Output of a DFT surrogate for known or invented materials (not first-principles results):

Crystal  Space group  Method  Bulk resistivity at room temperature [uOhm cm]
BaAg3  Fm-3m  ML-r2SCAN meta-GGA  24.9
Ti₃IrN  Cmcm, No. 63  ML-r2SCAN meta-GGA  41.6
Ca₂Tb₃O₆  I4/m, No. 87  ML-r2SCAN meta-GGA  43.7
NaZn13-type LaCo₁₃  -  ML-DFT (PBEsol)  18.7